Approximate values from a learned model (not simulated directly):

ML-DFT (r2SCAN) run on trigonal Au5GeSb2Sn2 (P3) (remark: without LO-TO splitting) finished: highest-frequency Γ mode without LO–TO splitting = 170 1/cm
ML-DFT (r2SCAN) run on monoclinic As3Hf2Pd3 (C2/m) finished: free-carrier plasma frequency = 2.63 eV